-- ML-estimated atomic volume of LaRh₂Ge₂ is 18.4 Å³/atom

H₄SeBr₃N has a room-temperature ML-estimated volume per atom of 18.0 Å³ per atom.